Machine-learning estimates, not calculations

Within ML-hybrid DFT (HSE06), the (Mn(i) + Ta(Hf)) complex in ferroelectric orthorhombic HfO2 is found to have a binding energy (positive if they attract) (Ta_Hf(+1) + Mn_i(+5) → Ta_Hf–Mn_i(+6)) of -0.49 eV.
Within estimated hybrid DFT (HSE06), the (V(Si) + Si(C)) complex in 4H-SiC (No. 186) (remark: shallow levels aren't counted) is found to have a transition level above valence band (+2/+1) of 0.34 eV.